Rough figures, taken from calculations and perturbed at random

- LaAlO3 (space group R-3c), migration of interstitial Hf, rhombohedral, charge +4: approximate r2SCAN (remark: In r2SCAN a form with the displaced host atom further from the guest, or the host further rearranged, lies up to 0.5 eV below the lowest compact form) long-range migration barrier (in all three dimensions) 3.59 eV
- ZnO (space group P63mc), Cr migration by the interstitial mechanism, wurtzite, charge +3, unpaired electrons: 3: approximate r2SCAN migration enthalpy (within the (0 0 1) plane) 0.94 eV
- cubic ZnTe, P_Te substitutional defect and Cl on the Te sublattice on neighbouring sites: approximate HSE06 binding energy for E_F pinned at the valence band's top 0.46 eV
- InP, +2 state of Mn in interstitial configuration, zinc-blende, unpaired electrons: 5: approximate r2SCAN long-range migration barrier (in all three dimensions) 1.13 eV
- Hf0.5Zr0.5O2 in hafnia's polar orthorhombic form, with Hf and Zr in alternate (001) planes, F on O's site next to Ga on Hf's site: approximate HSE06 binding energy for F_O(+1) + Ga_Hf(-1) → F_O–Ga_Hf(0) 0.7 eV
- argutite (GeO2), single N atom replacing O and N on the O sublattice on neighbouring sites: approximate HSE06 energy gain upon N_O(-1) + N_O(-1) → N_O–N_O(-2) -0.08 eV
- monoclinic ZrO2, Zr vacancy: approximate HSE06 (remark: the host may rearrange around v_Zr(-1); v_Zr can rearrange into a lower defect) transition level below conduction band (-1/-4) 2.75 eV
- zinc-blende GaSb (space group F-43m), Be-on-Ga substitution adjacent to the Si_Sb substitutional defect: approximate HSE06 binding energy for all-neutral constituents -0.62 eV
- ZnS (space group F-43m), As on interstitial sites in the -1 charge state, zinc-blende: approximate r2SCAN diffusion barrier (in all three dimensions) 0.55 eV
- bulk 2H-WSe2, Cl_Se-Re_W complex: approximate HSE06 (remark: the donor level of Re_W is probably too deep) energy lowering upon pairing, Cl_Se(+1) + Re_W(+1) → Cl_Se–Re_W(+2) -0.87 eV
- wurtzite GaN, vacancy on the N site beside As in place of one N atom: approximate HSE06 thermodynamic charge transition level (0/-1) from the valence band 2.76 eV
- Sc2O3, H_int with charge -1, bixbyite: approximate r2SCAN migration barrier (in all three dimensions) 1.78 eV
- HfSiO4 (space group I41/amd), interstitial potassium diffusion, zircon-type, charge +1: approximate r2SCAN long-range migration barrier (along [0 0 1]) 0.15 eV
- rock-salt ZrN, Mo substituting Zr and migrating via a Zr vacancy: approximate r2SCAN (remark: The lowest form has the vacancy as far from the guest as the definition allows, so they may repel, and be kept together only by the definition) kinetic barrier to long-range diffusion (in all three dimensions) 4.3 eV
- TiO2, Ga atom at an interstitial site [+3], anatase: approximate r2SCAN long-range migration barrier (in all three dimensions) 0.99 eV
- BeO, -1 state of interstitially diffusing As, wurtzite: approximate r2SCAN rate-limiting migration barrier (in all three dimensions) 0.99 eV
- m-HfO2, nearest-neighbor pair of substitutional tantalum on the hafnium sublattice and a Sr_Hf substitution: approximate HSE06 -1/-2 level relative to the VBM 5.07 eV
- 4H-SiC, Mg atom occupying a Si site beside a C_Si substitution: approximate HSE06 binding energy of the +1 complex 0.69 eV
- hexagonal La2O3 (space group P-3m1), complex of Y on the La sublattice and a single Y atom replacing La at nearest-neighbour separation: approximate HSE06 binding energy (positive if they attract) (Fermi level at the host's own trapped hole's level) 0.15 eV
- ZnSe (space group F-43m), Al substituting Zn and migrating via a Zn vacancy with charge -1, zinc-blende: approximate r2SCAN diffusion barrier (in all three dimensions) 1.49 eV
- InGaZnO4 (space group P2/m), O vacancy paired with the O vacancy, an ordered alloy: approximate HSE06 (remark: v_O–v_O(+4) may not be converged) transition level above valence band (+4/+2) 1.98 eV
- c-Si, Zn_Si-F_i pair: approximate HSE06 binding energy in the neutral charge state 1.78 eV
- α-quartz SiO2, complex of As in place of one Si atom and an As_Si substitution: approximate HSE06 (remark: the host may rearrange around As_Si–As_Si(0)) +2/0 level, VBM-referenced 2.88 eV
- ZrSiO4 (space group I41/amd), O vacancy and P on the Si sublattice on neighbouring sites: approximate HSE06 transition level for 0/-1 relative to the VBM 5.48 eV